# Output of a DFT surrogate for real and hypothetical materials (not calculations)

ML-DD-RSH-CAM run on Hf2N2S (P-3m1), Al on Hf's site (remark: further charges may be stable) finished: transition level above valence band (0/-1) = 0.00 eV
ML-DFT-r2SCAN run on a-Al21.9Hf15.8O57.9N4.4 (remark: a learned potential made the glass) finished: static dielectric constant = 13.5